Task: estimate the ML-r2SCAN+rVV10 result for the monolayer molybdenum disulfide/ruthenium(0001) interface.
Answer: work of separation without relaxation 1.7 J m⁻²

Task: estimate the ML-r2SCAN+rVV10 result for the monolayer zirconium trisulfide/zirconium ditelluride interface.
Answer: work of separation without relaxation 0.3 J m⁻²

Task: estimate the ML-r2SCAN+rVV10 result for the monolayer tin monoxide/rhodium ditelluride interface.
Answer: work of separation without relaxation 0.3 J m⁻²

Task: estimate the ML-r2SCAN+rVV10 result for monolayer TiS3 on Fe(110).
Answer: work of separation without relaxation 3.7 J m⁻²